Estimates, from a fitted model

# ML-estimated H_V [GPa]; ML-estimated bulk modulus B [GPa]; ML-estimated energy of formation [eV/atom]; ML-estimated thermal conductivity λ [W/(m K)]
Mn8Cu5 (I-43m) 4.52 103 -0.01 21.7
LaN4 2.99 69 -0.36 6.0
FePS4 2.53 30.6 -0.43 3.61
HoSi2O2 9.0 116 -2.17 12.8
Gd2.985Nd0.015Sc1.98Cr0.02Ga3O12 11.6 162 -3.28 3.62
YbAl6 3.22 76 -0.22 29.5
CoC2 21.1 259 0.29 37.2
AgZnTe3Ga 1.78 43.3 -0.40 1.15
BeGeP2 12.0 93 -0.36 56
Ta2SnC 4.41 205 -0.45 30.8
EuNi4 2.98 124 -0.20 25.8
Tb2FeB8O16 11.1 150 -2.86 4.38
Hf2SnN 4.58 175 -1.15 26.4
PtCa2O4 7.4 138 -2.28 4.23
B1.1Rh0.8Pt0.2 13.2 270 -0.39 22.1
EuAlCu2 3.24 61 -0.30 23.0
Pb2Bi2Se2S3 0.64 48.2 -0.42 0.72
Ti0.9135Ce0.1015S2 2.04 51 -1.51 2.46
BeRh 4.41 220 -0.59 124
Ta0.65V0.35C 33.2 319 -0.67 25.4
BaS2O3 2.05 42.2 -2.09 1.97
BeV2O6 5.6 37.4 -2.46 4.34
SiNiRh2 5.5 233 -0.58 17.4
Zn12Hf 3.79 92 -0.16 35.4
ErTa6 (Pm-3m) 3.06 152 0.05 17.4
InRh2 3.38 184 -0.29 16.6
HoNi3B0.26N0.74 7.7 171 -0.66 17.2
Ta0.03W0.97B 30.4 368 -0.39 42.4
In2Ni0.7Fe0.3S4 (Fd-3m) 3.45 69 -0.67 1.59
PbCl1.7F0.3 0.439 36.5 -1.41 0.471
Ti0.84Ta0.16C 30.2 255 -0.95 36.6
PrRu9Ge4 (I4/mcm) 8.6 209 -0.26 6.5